Estimates from a network trained on simulations (not first-principles results).

GaBe<sub>2</sub>CuS<sub>4</sub> [I-42m, no. 121] was studied in ML-HSE06, where its enthalpy of formation equals -0.96 eV per atom.
Within ML-r2SCAN, Cu<sub>3</sub>Ni<sub>12</sub>Pt [P4/mmm, no. 123] is found to have an enthalpy of formation of 0.02 eV per atom.
Within ML-r2SCAN, LuYMgSnO6 [R3] is found to have an enthalpy of formation of -3.06 eV per atom.
Zn<sub>2</sub>AuCa<sub>5</sub> [I4/mcm, no. 140] was studied in ML-r2SCAN, where its enthalpy of formation equals -0.36 eV per atom.
Ga<sub>5</sub>In<sub>2</sub>Zn<sub>4</sub> [C2/m, no. 12] was studied in ML-r2SCAN, where its enthalpy of formation equals 0.08 eV per atom.
Within ML-r2SCAN, In<sub>2</sub>Pd<sub>4</sub>LaSr [P-6m2, no. 187] is found to have an enthalpy of formation of -0.76 eV per atom.
Ag<sub>5</sub>Ga<sub>3</sub>Al<sub>2</sub>Te<sub>10</sub> [I-42d, no. 122] was studied in ML-HSE06+D3, where its enthalpy of formation equals -0.34 eV per atom.
Zr<sub>2</sub>ScRbO<sub>6</sub> [P-31m, no. 162] was studied in ML-r2SCAN, where its enthalpy of formation equals -3.40 eV per atom.